Estimates, from a fitted model

Each compound, then its ML-estimated Debye temperature Θ_D [K]
W2IrP: 307
CuSb: 241
FeNi2SnSb (iron nickel tin antimonide): 270
Zr-Ir-Nb compound ZrIr2Nb2: 273
Nb2TlC (niobium thallium carbide) (P63/mmc): 343
Nb-Al compound Nb0.6Al0.4: 448
Ti2FeS (titanium iron sulfide) (P63/mmc): 479
SeF4: 184
RhC6 (rhodium carbide): 639
Ir-Re compound Ir0.91Re0.09: 405
MgCa2Fe6As6: 269
Cs2NaLi6N3: 265
Nd2ZnH4: 351
Sn0.79Ca0.21S (tin calcium sulfide): 251
Gd4MgSi12: 399
Ba0.8455La0.0445Ir4P12 (barium lanthanum iridium phosphide) (Im-3): 399
Y2BrSe: 239
RbCuSmTe3 (rubidium copper samarium telluride) (Pnma): 162
InCd3Sb (indium cadmium antimonide): 135
K0.11H0.15Mn0.95In0.05O2.05: 449
Li2Pd3Si (lithium palladium silicide): 270
AuSe2 (gold selenide): 173
ScSbRh: 281
BaInNi2As2P: 267